Approximate values from a learned model for materials that may not exist (not first-principles results)

Within ML-r2SCAN+rVV10, MgSe(100) grown on InVO4(112) (remark: this method failed a lab check) is found to have a W_sep of 0.88 J m⁻². Within ML-r2SCAN+rVV10, Pm-3m YAg(100) on Fm-3m Co(111), fit 2 (remark: this method failed a lab check) is found to have a W_sep of 3.41 J m⁻². Within ML-r2SCAN+rVV10, Ir(111) grown on Ca2Sn(100) (remark: this method failed a lab check) is found to have a W_sep of 2.32 J m⁻². Within ML-r2SCAN+rVV10, Fm-3m VN(100) on P4/nmm PbBrF(001) (remark: this method failed a lab check) is found to have a W_sep of 0.44 J m⁻². Within ML-r2SCAN+rVV10, BaSe(100) grown on MgTe(10-10) (remark: this method failed a lab check) is found to have a W_sep of 0.50 J m⁻². NdTe(100) grown on CdO(100) was studied in ML-r2SCAN+rVV10 (remark: this method failed a lab check), where its W_sep equals 1.51 J m⁻². SrCl2(110) grown on CdZnTe2(100) [zincblende (110)] was studied in ML-r2SCAN+rVV10 (remark: this method failed a lab check), where its W_sep equals 0.31 J m⁻². PdSe2(001) grown on FeAs2(010), lattice match 2 was studied in ML-r2SCAN+rVV10 (remark: this method failed a lab check), where its W_sep equals 0.47 J m⁻².